Properties predicted by machine learning for materials that may not exist:

Calculations on C$_{15}$H$_{14}$CuIN$_{6}$O$_{2}$ (space group No. 2) with ML-r²SCAN+rVV10 yield an estimated energy band gap of 1.32 eV.
With ML-r²SCAN+D3, we obtain for melt-quenched amorphous Ga$_{5}$Si$_{16}$Te$_{49}$Se$_{30}$ (at.%) (remark: a learned potential made the glass) an estimated band gap E$_{g}$ excluding band-tail states of 1.24 eV.
With ML-r²SCAN+rVV10, we obtain for Be(0001) bonded to HfC(001) (rock salt type) (remark: this method failed a lab check) an interfacial work of separation of 2.24 J/m².
Calculations on a neutral tin vacancy in Ta$_{2}$Sn$_{2}$Pb$_{4}$O$_{13}$ (space group No. 44) (Sn-rich limit) with ML-r2SCAN yield an energy of formation of 8.10 eV.